Surrogate-model predictions

| Compound | Method | Remark | Work of separation (WoS) [J/m²] |
|---|---|---|---|
| Pm-3m TiTc(110) on Pnma SnSe(100) | ML-predicted r²SCAN+rVV10 | this method failed a lab check: work of separation | 2.21 |
| P63/mmc Ti2AlC(0001) on P4/mbm RbAlF4(001) | ML-predicted r²SCAN+rVV10 | this method failed a lab check: work of separation | 0.05 |